NaSrP₃O₉ [P1̄, no. 2] by ML-HSE06 -> estimated band gap 7.5 eV
TlAl7Ga16N24 [Pm] by ML-HSE06 -> estimated band gap 3.4 eV
PuTi₃O₈ [P2/c, no. 13] by ML-HSE06 -> estimated band gap 3.0 eV
Y₆Cu₁₈SbS₁₄ [P6/mmm, no. 191] by ML-HSE06 -> estimated band gap 0.0 eV
C₁₃H₁₈ClNO₂ [P1̄, no. 2] by ML-HSE06 -> estimated band gap 4.2 eV
Y₃CoSi₃ [P1̄, no. 2] by ML-HSE06 -> estimated band gap 0.0 eV
Fe₂WO₅ [C2/c, no. 15] by ML-HSE06 -> estimated band gap 1.8 eV
Gd₂Al₈O₁₅ [P2/c, no. 13] by ML-HSE06 -> estimated band gap 6.2 eV
Na3Li9Ge4F28 [P1] by ML-HSE06 -> estimated band gap 8.5 eV
TaGa₃Mo₂Pt₃ [P3̄m1, no. 164] by ML-HSE06 -> estimated band gap 0.0 eV
Be₃₁ZnC₁₆ [I4̄3m, no. 217] by ML-HSE06 -> estimated band gap 1.9 eV
Rb₅Te₆ [R3̄m, no. 166] by ML-HSE06 -> estimated band gap 0.6 eV
La₂Mg₁₆Sn₅Pd₅Pt [Pmc2₁, no. 26] by ML-HSE06 -> estimated band gap 0.0 eV
Ca₃MgO₄ [Pm3̄m, no. 221] by ML-HSE06 -> estimated band gap 5.2 eV
Zn₂₇Si₄Ir₂Ru₃ [I4̄m2, no. 119] by ML-HSE06 -> estimated band gap 0.0 eV
TlNaN₂O₇ [C2, no. 5] by ML-HSE06 -> estimated band gap 3.6 eV
Na4MnW2O10 [P-1] by ML-HSE06 -> estimated band gap 3.1 eV
BaEr₂Cd₅S₉ [P2/c, no. 13] by ML-DD-RSH-CAM with spin-orbit coupling (remark: 4f levels left out) -> estimated band gap 3.3 eV
BaZnLa₄O₈ [Pmc2₁, no. 26] by ML-DD-RSH-CAM with spin-orbit coupling -> estimated band gap 5.5 eV
C₈H₁₀N₄NiO₆S₂ [P1̄, no. 2] by ML-DD-RSH-CAM with spin-orbit coupling -> estimated band gap 5.1 eV
ordered SrAg₂Sn₀.₅Ge₁.₅ [P4̄m2, no. 115] by ML-HSE06 -> estimated band gap 0.0 eV
BaCo₂SiC [Cmcm, no. 63] by ML-HSE06 -> estimated band gap 0.0 eV
Dy₁₁H₁₁N₃O₃ [P2₁, no. 4] by ML-HSE06 (remark: 4f levels left out) -> estimated band gap 0.0 eV
CdAlSiAs₃ [Cm, no. 8] by ML-HSE06 -> estimated band gap 1.1 eV